compound & symmetry & case & theory & result \\
\hline
SmCs3Sb2 & No. 72 & temperature: 300 & ML-r2SCAN+rVV10 & directionally averaged lattice thermal conductivity κl at 300 K for a monoisotopic composition (Peierls–Boltzmann equation, r2SCAN) 0.47 W/m-K \\
VCa5Te6 & No. 12 & temperature: 300 K & ML-r2SCAN+rVV10 & monoisotopic lattice thermal conductivity 6.9 W/m-K \\
NbInNaRbS5 & No. 129 & temperature: 300 K & ML-r2SCAN & monoisotopic lattice thermal conductivity 0.72 W/m-K \\
Na4Si2S5 & P-1 & temperature: 300 & ML-r2SCAN & directionally averaged lattice thermal conductivity κl at 300 K for a monoisotopic composition (Peierls–Boltzmann equation, r2SCAN) 1.18 W/m-K \\
holmium orthochromite & No. 62 & temperature: 300 K & ML-r2SCAN+U & monoisotopic lattice thermal conductivity 9.2 W/m-K \\
Cs3BiAs2O8 & No. 164 & temperature: 300 K & ML-r2SCAN & monoisotopic lattice thermal conductivity 0.80 W/m-K \\
InCuTeS & No. 9 & temperature: 300 K & ML-r2SCAN & monoisotopic lattice thermal conductivity 6.4 W/m-K \\
TaScBa2Se6 & No. 225 & - & ML-r2SCAN+rVV10 & directionally averaged lattice thermal conductivity κl at 300 K for a monoisotopic composition (Peierls–Boltzmann equation, r2SCAN) 1.69 W/m-K \\
BaCs7Te7As8 & No. 1 & temperature: 300 & ML-r2SCAN+rVV10 & directionally averaged lattice thermal conductivity κl at 300 K for a monoisotopic composition (Peierls–Boltzmann equation, r2SCAN) 0.240 W/m-K \\
Cs3InSe3 & C2/m & - & ML-r2SCAN+rVV10 & directionally averaged lattice thermal conductivity κl at 300 K for a monoisotopic composition (Peierls–Boltzmann equation, r2SCAN) 0.33 W/m-K \\
K2Sr8Te9 & Amm2 & at 300 K & ML-r2SCAN+rVV10 & monoisotopic lattice thermal conductivity 2.88 W/m-K \\
MoLa2O6 & No. 15 & temperature: 300 K & ML-r2SCAN & monoisotopic lattice thermal conductivity 2.42 W/m-K \\
HfTeO5 & No. 15 & temperature: 300 K & ML-r2SCAN & monoisotopic lattice thermal conductivity 12.2 W/m-K \\
Zn3Se2S4O15 & No. 2 & temperature: 300 K & ML-r2SCAN & monoisotopic lattice thermal conductivity 1.42 W/m-K \\
KTl(SH)2 & I4/m & temperature: 300 & ML-r2SCAN & directionally averaged lattice thermal conductivity κl at 300 K for a monoisotopic composition (Peierls–Boltzmann equation, r2SCAN) 0.62 W/m-K \\
MoW3Te2Se6 & No. 187 & temperature: 300 K & ML-r2SCAN & monoisotopic lattice thermal conductivity 32.1 W/m-K \\